Surrogate-model predictions

Task: estimate the estimated r2SCAN+rVV10 result for Im-3m V(110) on P4/mbm RbAlF4(100) (remark: this method failed a lab check: work of separation).
Answer: W_sep 0.57 J/m²